Rough figures, taken from calculations and perturbed at random

crystal & symmetry & case & theory & remark & result \\
\hline
4H-SiC & - & S_C substitutional defect paired with As on the Si sublattice at nearest-neighbour distance & approximate HSE06 & - & binding energy (attraction positive) for As_Si(+1) + S_C(0) → As_Si–S_C(+1) 0.98 eV \\
silicon & - & nearest-neighbour configuration of the Sn_Si substitutional defect and Au on the Si sublattice & approximate HSE06 & - & pair binding energy (Au_Si(-1) + Sn_Si(0) → Au_Si–Sn_Si(-1)) 0.2 eV \\
bixbyite In2O3 & - & Mo_In substitutional defect with Zn at a site normally held by In as its nearest neighbour & approximate HSE06 & - & binding energy, neutral complex from neutral partners 1.86 eV \\
monoclinic HfO2 & P21/c & complex of a scandium atom occupying a hafnium site and zirconium at a hafnium site & approximate HSE06 & the host may rearrange around Sc_Hf(+1) & binding energy (positive if they attract) (Fermi level at the host's own trapped hole's level) 0.45 eV \\